{"formula": "cubic Ir6 La10 Rh2 Sn1(332) surface", "sg": "I-43d", "xc": "ML-r2SCAN meta-GGA", "surface energy [J m-2]": 0.96}
{"formula": "trigonal Mg3 O15 Ra2 Ta4(0001) surface", "sg": "P-3m1", "xc": "ML-r2SCAN meta-GGA", "ionization potential (IP) [eV]": 5.18}
{"formula": "SrIr6HgBi4", "sg": "P-1", "case": "(001) surface", "xc": "ML-r2SCAN meta-GGA", "surface energy [J m-2]": 0.60}
{"formula": "a-Ga18Sb30Ge16Se36", "xc": "ML-r2SCAN with HSE06's shift", "remark": "a learned potential made the glass; this method failed a lab check", "predicted E_Tauc [eV]": 0.57}
{"formula": "a-Zn22Te57Se21", "xc": "ML-r2SCAN+rVV10", "remark": "a learned potential made the glass", "density ρ [g/cm^3]": 5.37}
{"formula": "monoclinic S1 Te1 Zn2", "sg": "Cm", "case": "I replacing S (IS), growth conditions most conducive to defect formation", "xc": "ML-r2SCAN with HSE06 band edges", "remark": "further charges may be stable", "defect formation energy with EF halfway between the VBM and CBM [eV]": 0.80}
{"formula": "LaAl0.75Sc0.25O3/SrTi0.25Ge0.75O3 on BaSn0.25Ti0.75O3(001)", "xc": "an ML model of a dielectric-dependent hybrid+SOC", "remark": "this method failed a lab check", "conduction band lineup (SrTi0.25Ge0.75O3 measured from LaAl0.75Sc0.25O3) [eV]": -1.90}
{"formula": "monoclinic Ca3 Cr4 Mg2 Nb10 Pd7", "sg": "P2_1/m", "xc": "ML-r2SCAN meta-GGA", "bulk modulus K [GPa]": 102}
{"formula": "orthorhombic Cu4 Ge4 Y3", "sg": "Immm", "xc": "ML-r2SCAN meta-GGA", "Drude plasma frequency [eV]": 3.22}
{"formula": "Fm-3m Ag(111)/P4_2/mnm MgTa2O6(100) interface", "xc": "ML-r2SCAN+rVV10", "remark": "this method failed a lab check", "W_sep [J m-2]": 0.53}
{"formula": "SrTiO3/Sr0.5Pb0.5SnO3 on SrTiO3(001)", "xc": "an ML model of a dielectric-dependent hybrid+SOC", "remark": "this method failed a lab check", "valence band lineup (SrTiO3 measured from Sr0.5Pb0.5SnO3) [eV]": -0.35}
{"formula": "orthorhombic Ca1 F9 Ge1 Pt1", "sg": "Fmm2", "xc": "ML-r2SCAN meta-GGA", "effective mass (holes) [m₀]": 20.5}